Machine-learning estimates, not calculations

crystal & space group & case & functional & result \\
\hline
α-quartz SiO2 & P3221 & interstitial H next to interstitial Na & surrogate HSE06 & binding energy (positive if they attract) (H_i(-1) + Na_i(+1) → H_i–Na_i(0)) 1.76 eV \\
monoclinic HfO2 & - & Be–I complex (Be_Hf–I_O) & ML-HSE06 & binding energy (positive if they attract) (between neutral defects) 6.82 eV \\